Estimates for ideal, clean interfaces

estimated r²SCAN+rVV10 run on Pbcn W2C(101) on P63/mmc InSe(0001) (remark: this method failed a lab check: work of separation) finished: work of separation = 1.71 J m-2
estimated r²SCAN+rVV10 run on CuInO₂(011̄2) on top of Pb₃O₄(110) finished: work of separation = 1.2 J m-2
estimated r²SCAN+rVV10 run on B₆O(101̄1) on top of AlGaN₂(010) [wurtzite (10-10)] finished: work of separation = 2.49 J m-2
estimated r²SCAN+rVV10 run on V₅Si₃(100) on top of SnTe(110) (remark: this method failed a lab check: work of separation) finished: work of separation = 2.62 J m-2
estimated r²SCAN+rVV10 run on NbGe₂(101̄0) on top of Ti₃AlN(100) finished: work of separation = 3.13 J m-2
estimated r²SCAN+rVV10 run on TaN(112̄0) [P6̄m2] on top of Pt₂Ge(101̄0) finished: work of separation = 3.46 J m-2
estimated r²SCAN+rVV10 run on Pt₂Si₃(0001) on top of BaCu₄S₃(010) (remark: this method failed a lab check: work of separation) finished: work of separation = 1.06 J m-2
estimated r²SCAN+rVV10 run on YRh₂(110) on top of CaZn₂P₂(0001) (remark: this method failed a lab check: work of separation) finished: work of separation = 2.34 J m-2
estimated r²SCAN+rVV10 run on Li(110)/Ti₂N(110) interface (remark: this method has passed no lab check, and failed one on pairs that react) finished: work of separation = 1.95 J m-2
estimated r²SCAN+rVV10 run on FeSi(100) on top of ScNiBi(100) finished: work of separation = 2.77 J m-2
estimated r²SCAN+rVV10 run on Ce(111)/Mo-terminated Mo₃Si(001) interface (remark: this method has passed no lab check, and failed one on pairs that react) finished: work of separation = 3.42 J m-2
estimated r²SCAN+rVV10 run on CaZrO₃(100) on top of Na₂PtO₂(010) finished: work of separation = 1.13 J m-2